Estimates for ideal, clean interfaces

* film of SrZnF₄(001) on Bi₂OS₂(001): ML-estimated r²SCAN+rVV10 work of separation (WoS) 0.6 J m-2
* film of NiAl(110) on Bi₂Ir₂O₇(100): ML-estimated r²SCAN+rVV10 work of separation (WoS) 1.7 J m-2
* film of NbGa₃(001) on Y₂C(101̄4): ML-estimated r²SCAN+rVV10 work of separation (WoS) 2.3 J m-2
* Cmcm YGe3(010) on I41/amd YSi2(103): ML-estimated r²SCAN+rVV10 work of separation (WoS) 2 J m-2